Source of all values: a machine-learned model estimating the named method's output, not calculations or measurements. Some random noise has been added.

As for tantalum incorporated on the gallium sublattice neighboring a gallium monovacancy in zinc-blende gallium antimonide (No. 216), the E_b for neutral pair from neutral constituents (energy cost of separating the pair) with estimated HSE comes out at 1.00 eV.
With exchange and correlation described by estimated HSE, the binding energy (positive if they attract) (between neutral defects) for a fluorine vacancy defect complexed with a beryllium dopant on a calcium site in CaF$_{2}$ (Fm-3m) is 0.9 eV.
Estimated HSE binding energy (positive if they attract) (between neutral defects) for a vacancy of Sc next to interstitial Au in cubic Sc2O3 (Ia-3): 6.1 eV.
According to estimated HSE, the complex binding energy (neutral defects, > 0 is attractive) for the vacancy-Cr pair (V_Al–Cr_Al) in rhombohedral perovskite LaAlO3 equals 1.66 eV.
With estimated HSE, the pair binding energy for an extra S atom on the monolayer and one Mn atom adsorbed on the sheet side by side in monolayer WS2 (remark: all defects neutral) is 3.4 eV.
Using estimated HSE, we find that the complex binding energy (energy released on pairing) for neutral defects for a Pd substitutional on Si neighboring the C self-interstitial in 4H-silicon carbide is about 2.0 eV.
Note that the estimated HSE E_bind for neutral pair from neutral constituents (> 0 is attractive) for a Fe interstitial defect next to P substituting for Si (Fe(i)–P(Si)) in quartz (silica) (P3221) is 1.1 eV.
Turning to Pd on Ti's site next to Re on Ti's site in tetragonal SrTiO3 (I4/mcm), the estimated HSE binding energy (positive if they attract) (between neutral defects) amounts to 0.9 eV.
For a Co interstitial defect paired with a S interstitial defect in tetragonal SrTiO3, the binding energy (positive if they attract) (between neutral defects) at the estimated HSE level of theory is 2.14 eV.
Estimated HSE | the vacancy-Zn pair (V(Sr)–Zn(Sr)) in antiferrodistortive O3SrTi | binding energy (positive if they attract) (between neutral defects) | 0.0 eV
Note on an extra C atom on the monolayer with one Au atom adsorbed on the sheet as its nearest neighbour in monolayer WSe2: complex binding energy (sum of the two neutral formation energies minus that of the neutral pair) with estimated HSE is 1.0 eV.
For Cu on Ga's site next to interstitial C in zinc-blende GaSb (F-43m), the binding energy of the complex (neutral defects, isolated defects minus complex) at the estimated HSE level of theory is 1.38 eV.
Method: estimated HSE; property: complex binding energy (isolated defects minus complex) for neutral pair from neutral constituents; structure: Ag<sub>i</sub>–F<sub>i</sub> in zinc-blende ZnSe; value: 2.4 eV.
If estimated HSE is used for a Sn atom occupying a Si lattice site complexed with interstitial Ta in ZrSiO4 (I41/amd), the resulting Eb for neutral pair from neutral constituents (energy cost of separating the pair) is 1.8 eV.
According to estimated HSE, the association energy for neutral defects (positive if bound) for the (O_{i} + Sc_{i}) complex in cuprite (Cu2O) equals about 2.2 eV.
Result for a nearest-neighbor Ca$_{\mathrm{Cu}}$–Re$_{\mathrm{Cu}}$ pair in red copper oxide (Pn$\bar{3}$m, #224), estimated HSE level, binding energy E$_b$ for neutral defects (positive if bound): 0.9 eV.
Estimated binding energy (positive if they attract) (between neutral defects) for an Au dopant on a Mo site adjacent to a S vacancy defect in 2H-MoS2 (estimated HSE): 1.8 eV.
